Neural-network predictions for real and hypothetical materials

Q: What does ML-r2SCAN give for the a-SiO2/a-HfO2 interface with NbO_x interlayer (remark: a learned potential made the glass; this method failed a lab check; the HfO2 is largely crystalline)?
A: The threshold shift is -0.238 V.

Q: What does ML-r2SCAN give for an amorphous SiO2/HfO2 stack with an oxide layer whose cations are 75% scandium and 25% uranium (remark: a learned potential made the glass; this method failed a lab check; the HfO2 is largely crystalline)?
A: The threshold shift is -0.141 V.

Q: What does ML-r2SCAN give for amorphous SiO2/HfO2 with an oxide layer of 50% In and 50% Ga (remark: a learned potential made the glass; this method failed a lab check; the HfO2 is largely crystalline)?
A: The threshold shift is -0.038 V.

Task: estimate the ML-r2SCAN result for an amorphous SiO2/HfO2 stack with an oxide layer whose cations are 75% niobium and 25% holmium (remark: a learned potential made the glass; this method failed a lab check; the HfO2 is largely crystalline).
Answer: threshold shift -0.146 V

Q: What does ML-r2SCAN give for an amorphous SiO2/HfO2 stack with an oxide layer whose cations are 75% scandium and 25% lithium (remark: a learned potential made the glass; this method failed a lab check; the HfO2 is largely crystalline)?
A: The threshold shift is -0.406 V.

Task: estimate the ML-r2SCAN result for an amorphous SiO2/HfO2 stack with an oxide layer whose cations are 75% barium and 25% carbon (remark: a learned potential made the glass; this method failed a lab check; the HfO2 is largely crystalline).
Answer: threshold shift -1.288 V

Q: What does ML-r2SCAN give for amorphous SiO2/HfO2 with an oxide layer of 50% Be and 50% Ta (remark: a learned potential made the glass; this method failed a lab check; the HfO2 is largely crystalline)?
A: The threshold shift is 0.017 V.

Task: estimate the ML-r2SCAN result for an amorphous SiO2/HfO2 stack with an oxide layer whose cations are 75% europium and 25% tungsten (remark: a learned potential made the glass; this method failed a lab check; the HfO2 is largely crystalline).
Answer: threshold shift -0.328 V

Task: estimate the ML-r2SCAN result for amorphous SiO2/HfO2 with an oxide layer of 75% Ba and 25% Sn (remark: a learned potential made the glass; this method failed a lab check; the HfO2 is largely crystalline).
Answer: threshold shift -1.099 V

Task: estimate the ML-r2SCAN result for amorphous SiO2/HfO2 with an oxide layer of 50% Ge and 50% Sc (remark: a learned potential made the glass; this method failed a lab check; the HfO2 is largely crystalline).
Answer: threshold shift -0.090 V

Q: What does ML-r2SCAN give for a-SiO2/a-HfO2 (oxide layer: 50% Sr + 50% Zr, 10.9×10¹⁴ cations/cm²) (remark: a learned potential made the glass; this method failed a lab check; the HfO2 is largely crystalline)?
A: The threshold shift is -0.695 V.

Task: estimate the ML-r2SCAN result for an amorphous SiO2/HfO2 stack with an oxide layer whose cations are 75% neodymium and 25% niobium (remark: a learned potential made the glass; this method failed a lab check; the HfO2 is largely crystalline).
Answer: threshold shift -0.431 V